Values estimated by a neural network (not calculations):

PrHo2Ti3O9 (No. 19); ML-r2SCAN+U (remark: without LO-TO splitting); ω_max(Γ) 706 1/cm
CaBi(BO3)2 (No. 148); ML-DFT (r2SCAN) (remark: without LO-TO splitting); ω_max(Γ) 1211 1/cm
Cd3BeS4 (P-43m); ML-DFT (r2SCAN) (remark: without LO-TO splitting); ω_max(Γ) 453 1/cm
K3Sn5Bi3Se4S9 (No. 4); ML-DFT (r2SCAN) (remark: without LO-TO splitting); ω_max(Γ) 319 1/cm
MgCoIO6 (No. 149); ML-DFT (r2SCAN) (remark: without LO-TO splitting); ω_max(Γ) 722 1/cm
Mg2CoWO6 (C2/c); ML-r2SCAN+U (remark: without LO-TO splitting); ω_max(Γ) 838 1/cm
Zn5Co19O32 (No. 160); ML-r2SCAN+U (remark: without LO-TO splitting); ω_max(Γ) 714 1/cm
GdHf4Cu2BO13 (No. 2); ML-r2SCAN0 (remark: without LO-TO splitting); ω_max(Γ) 1047 1/cm
Rb2H7P3Se9 (No. 144); ML-DFT (r2SCAN) (remark: without LO-TO splitting); ω_max(Γ) 2146 1/cm
C19H13NO (P-1); ML-HSEsol (remark: without LO-TO splitting); ω_max(Γ) 3291 1/cm
La2Hf2V2O11 (No. 227); ML-HSEsol (remark: without LO-TO splitting); ω_max(Γ) 818 1/cm
La3GaO6 (No. 148); ML-hybrid DFT (HSE06) (remark: without LO-TO splitting); ω_max(Γ) 597 1/cm
Sc8As3Se4S (No. 166); ML-DFT (r2SCAN) (remark: without LO-TO splitting); ω_max(Γ) 303 1/cm
K2NiCl4 (No. 11); ML-r2SCAN+U+rVV10 (remark: without LO-TO splitting); ω_max(Γ) 324 1/cm
Na5ReN4 (No. 216); ML-r2SCANh (remark: without LO-TO splitting); ω_max(Γ) 924 1/cm
ordered In0.5Ga0.5AlS3 (No. 15); ML-r2SCAN+rVV10 (remark: without LO-TO splitting); ω_max(Γ) 507 1/cm
AuIr2As3 (No. 9); ML-DFT (r2SCAN) (remark: without LO-TO splitting); ω_max(Γ) 278 1/cm
lead scandium antimonate (Pb2ScSbO6) (No. 146); ML-DFT (r2SCAN) (remark: without LO-TO splitting); ω_max(Γ) 728 1/cm
Fe17Ni7O32 (I-4m2); ML-r2SCAN+U (remark: without LO-TO splitting); ω_max(Γ) 680 1/cm
TmSI (No. 129); ML-r2SCAN+rVV10 (remark: without LO-TO splitting); ω_max(Γ) 324 1/cm
C18H15N3O (No. 4); ML-r2SCAN+rVV10 (remark: without LO-TO splitting); ω_max(Γ) 3239 1/cm
AgCd2InS4 (No. 121); ML-DFT (r2SCAN) (remark: without LO-TO splitting); ω_max(Γ) 312 1/cm
HoLuCF2 (P3m1); ML-DFT (r2SCAN) (remark: without LO-TO splitting); ω_max(Γ) 555 1/cm
Sr2YBiO6 (No. 201); ML-hybrid DFT (HSE06) (remark: without LO-TO splitting); ω_max(Γ) 692 1/cm
Ac2SrI2Cl (No. 72); ML-r2SCAN+rVV10 (remark: without LO-TO splitting); ω_max(Γ) 172 1/cm
BeSe (F-43m); ML-DFT (r2SCAN) (remark: without LO-TO splitting); ω_max(Γ) 518 1/cm
YAuO2 (No. 166); ML-r2SCANh (remark: without LO-TO splitting); ω_max(Γ) 663 1/cm
CuPd3O6 (No. 11); ML-DFT (r2SCAN) (remark: without LO-TO splitting); ω_max(Γ) 647 1/cm
Pd2Al13 (P-1); ML-DFT (r2SCAN) (remark: without LO-TO splitting); ω_max(Γ) 374 1/cm
ordered Rb1.2Na0.8Te (No. 22); ML-HSEsol (remark: without LO-TO splitting); ω_max(Γ) 184 1/cm
CoPtNb2O8 (C2); ML-r2SCAN+U (remark: without LO-TO splitting); ω_max(Γ) 813 1/cm
YPdB4 (No. 139); ML-DFT (r2SCAN) (remark: without LO-TO splitting); ω_max(Γ) 1118 1/cm